Approximate values from a learned model for possibly hypothetical materials:

crystal; space group; functional; plasma frequency ωp [eV]
tetragonal V5MoSi2; P-4m2, No. 115; ML-r2SCAN meta-GGA; 3.20
cubic Hf18Fe3Ge2As4; Fd-3m, No. 227; ML-r2SCAN meta-GGA; 1.59